Rough figures, taken from calculations and perturbed at random

| crystal | space group | case | theory | remark | result |
|---|---|---|---|---|---|
| monoclinic HfO2 | P21/c | Ba on Hf's site next to interstitial H | approximate hybrid DFT (HSE06) | the host may rearrange around Ba_Hf(0) | E_bind (positive means attraction) for neutral pair from neutral constituents 4.15 eV |
| beta-N4Si3 | - | C_Si–Al_Si center | approximate hybrid DFT (HSE06) | the host may rearrange around Al_Si–C_Si(+1) | E_bind (positive means attraction) for Al_Si× + C_Si• -> (Al_Si–C_Si)• 0.54 eV |